Estimated by a model fitted to DFT

Im-3m Cr(111) on Pm-3n Mo3Ga(100) / ML-predicted r2SCAN+rVV10 / work of separation: 4.7 J/m²
HfSi$_2$(010) (Cmcm) grown on NbGa$_3$(101) (I4/mmm) / ML-predicted r2SCAN+rVV10 / work of separation: 3.1 J/m²
R-3m PtCoO2(0001) on Fm-3m Pd(111) / ML-predicted r2SCAN+rVV10 / work of separation: 5.1 J/m²
PdHg(110) (P4/mmm) grown on Cr$_5$B$_3$(112) (I4/mcm) / ML-predicted r2SCAN+rVV10 / work of separation: 2.9 J/m²